# Surrogate-model predictions (not calculations)

- Mg13Cd3Hg3S19 (P2/m): ML-r²SCAN+rVV10 predicted energy band gap 1.63 eV
- InMg₂LiF₈ (P2/c): ML-r²SCAN predicted energy band gap 6.08 eV
- PaAlS₄ (P3m1): ML-r²SCAN+rVV10 predicted energy band gap 1.20 eV
- Ce₃La₂Ba₃O₁₂ (P6̄2m): ML-r²SCAN predicted energy band gap 2.43 eV
- VLi₇Cl₃F₉ (R3̄): ML-r²SCAN predicted energy band gap 1.32 eV
- Mn4AlCr2P2AuN3 (P-1): ML-r²SCAN predicted energy band gap 0.00 eV
- MoZr₂O₇ (P1̄): ML-r²SCAN+rVV10 predicted energy band gap 2.59 eV
- La₂Mg₆Si₃B₉W₆ (R3̄m): ML-r²SCAN predicted energy band gap 0.00 eV
- RuCr₂BaO₆ (P1̄): ML-r²SCAN+U predicted energy band gap 0.61 eV
- URb₂GeO₆ (P4₂/m): ML-r²SCAN predicted energy band gap 2.50 eV
- Lu₁₄Ge₄₂Pt₉Au (P4₂mc): ML-r²SCAN predicted energy band gap 0.00 eV
- Pd₄Bi (I4/m): ML-r²SCAN predicted energy band gap 0.00 eV
- Hf₃₃CaGeN₃₅ (Cmcm): ML-r²SCAN predicted energy band gap 0.00 eV
- CrLa₆As₅ (C2/m): ML-r²SCAN+rVV10 predicted energy band gap 0.00 eV
- InSn2ZrTe4 (P2/m): ML-r²SCAN+rVV10 predicted energy band gap 0.00 eV
- CaGe8P6Se9 (P-1): ML-r²SCAN+rVV10 predicted energy band gap 1.20 eV
- Ti₅Al₅H₁₆CN (C2/m): ML-r²SCAN predicted energy band gap 0.00 eV
- Ag2HgGeS4 (Pmn21): ML-r²SCAN+rVV10 predicted energy band gap 0.62 eV
- Pd3TcS2F6 (C2/m): ML-r²SCAN+U+rVV10 predicted energy band gap 0.33 eV
- GaPt₆Mn (P4/mmm): ML-r²SCAN predicted energy band gap 0.00 eV
- Cu2PtO4 (R-3): ML-r²SCAN+U+rVV10 predicted energy band gap 1.01 eV
- MoTiGeSi₃ (P4mm): ML-r²SCAN predicted energy band gap 0.00 eV
- Sc₆CO₆ (R3̄m): ML-r²SCAN predicted energy band gap 0.00 eV
- YAsO₄ (P3̄m1): ML-r²SCAN predicted energy band gap 4.79 eV